compound  space group  theory  mh* (DOS) [m_0]
ditantalum pentoxide (Ta2O5)  C2/c  ML-r2SCAN  5.7